# Learned estimates of DFT results for possibly hypothetical materials (not first-principles results)

When Cs2LiLaI6 (P-3m1) is calculated with ML-HSE06, the ε∞ is 3.41. We ran ML-HSE06 on corundum-type Ir₂O₃ and found that its ε∞ is 9.0. When Mg₄TeSe₂S (P4̄m2) is calculated with ML-r²SCAN, the r2SCAN high-frequency relative permittivity is 4.36. We ran ML-HSE06 on K2SO4 (Fd-3m) and found that its ε∞ is 2.22. When AcAl₂AmO₆ (P4₂/ncm) is calculated with ML-r²SCAN, the ε∞ is 4.63. We ran ML-r²SCAN on BiS₂ (C2) and found that its ε∞ is 11.5. When InOF (R3̄m) is calculated with ML-HSE06, the ε∞ is 3.25. We ran ML-HSE06 on cubic RbCaF₃ and found that its ε∞ is 2.01.